Machine-learning estimates (not calculations).

With ML-r2SCAN, quasi-harmonic to first order, we obtain for Ga₅Ni₄Ti₇ in P4̄3m, No. 215 a mean linear thermal expansion at 300 K by r2SCAN of 10.0 10⁻⁶/K.
Calculations on Pt₃Tl₄Cs₂I₈Cl₄ in P1̄, No. 2 with ML-r2SCAN+rVV10 yield a mean electron effective mass of 0.80 m_e.